Surrogate-model predictions for real and hypothetical materials:

We ran ML-r2SCAN on Ra2Sr2CdO5 in No. 143 (remark: without LO-TO splitting) and found that its highest phonon wavenumber at q = 0 (without LO–TO splitting) is 493 cm-1.